Machine-learning estimates, not calculations

{"formula": "hexagonal MoN (101̄0)/cubic Ir (100) interface", "xc": "ML-estimated r2SCAN+rVV10", "work per unit area to separate the interface into two free surfaces [J/m2]": 4.39}
{"formula": "P63/mmc Ti3Al(10-10) on F-43m CuI(100)", "xc": "ML-estimated r2SCAN+rVV10", "remark": "this method failed a lab check: work of separation", "work per unit area to separate the interface into two free surfaces [J/m2]": 1.71}
{"formula": "orthorhombic SrSn (010)/orthorhombic Ag₃AsS₄ (110) interface", "xc": "ML-estimated r2SCAN+rVV10", "remark": "this method failed a lab check: work of separation", "work per unit area to separate the interface into two free surfaces [J/m2]": 1.23}
{"formula": "Cmcm ScSi(010) on Fm-3m RbI(110)", "xc": "ML-estimated r2SCAN+rVV10", "remark": "this method failed a lab check: work of separation", "work per unit area to separate the interface into two free surfaces [J/m2]": 0.35}
{"formula": "tetragonal TiAlN₂ (001) [rock salt (100)]/rhombohedral Bi (011̄2) interface", "xc": "ML-estimated r2SCAN+rVV10", "work per unit area to separate the interface into two free surfaces [J/m2]": 1.21}
{"formula": "Zr (0001)/Ti-terminated Ti₂AlC (0001)", "xc": "ML-estimated r2SCAN+rVV10", "remark": "this method has passed no lab check, and failed one on pairs that react", "reversible work per unit area to separate the interface into two free surfaces [J/m2]": 4}
{"formula": "hexagonal Nb₃S₄ (101̄0)/tetragonal NbP (001) interface", "xc": "ML-estimated r2SCAN+rVV10", "work per unit area to separate the interface into two free surfaces [J/m2]": 2.92}
{"formula": "fcc Cu (110)/hexagonal Y₅Ge₃ (101̄0) interface", "xc": "ML-estimated r2SCAN+rVV10", "work per unit area to separate the interface into two free surfaces [J/m2]": 3.01}
{"formula": "body-centered cubic K (110)/sillenite-type Bi₁₂GeO₂₀ (110) interface", "xc": "ML-estimated r2SCAN+rVV10", "remark": "this method failed a lab check: work of separation", "work per unit area to separate the interface into two free surfaces [J/m2]": 1.11}
{"formula": "CrB-type TaB (010)/FeB-type TiB (101) interface", "xc": "ML-estimated r2SCAN+rVV10", "work per unit area to separate the interface into two free surfaces [J/m2]": 5.01}
{"formula": "Fm-3m Yb(111) on R-3 NiTiO3(0001)", "xc": "ML-estimated r2SCAN+rVV10", "remark": "this method failed a lab check: work of separation", "work per unit area to separate the interface into two free surfaces [J/m2]": 2.61}
{"formula": "rhombohedral Sb (0001)/tetragonal BaTe₂ (100) interface", "xc": "ML-estimated r2SCAN+rVV10", "remark": "this method failed a lab check: work of separation", "work per unit area to separate the interface into two free surfaces [J/m2]": 0.42}